Formula; Theory; Wad (unrelaxed) [J m⁻²]
zirconium nitride chloride monolayer on a silver(111) electrode; ML-r2SCAN+rVV10; 0.42